Machine-learning estimates, not calculations

4H-SiC, Mg on Si's site next to interstitial F / ML-HSE06 / binding energy (positive if they attract) (Mg_Si(-2) + F_i(+1) → Mg_Si–F_i(-1)) 2.17 eV
o-HfO2 (Pca21), Ca_Hf-K_Hf complex / ML-estimated HSE06 / energy released by the reaction Ca_Hf(-2) + K_Hf(-1) → Ca_Hf–K_Hf(-3) 0.31 eV
Al2O3, As(O) diffusing via V(O) in the +1 charge state, θ-phase / ML-predicted r2SCAN / diffusion barrier 2.8 eV
wurtzite GaN (P63mc), complex of a Cl atom at an interstitial site and a Fe_i interstitial / ML-HSE06 (remark: shallow levels aren't counted) / energy of the +1/0 transition above the valence band top 2.29 eV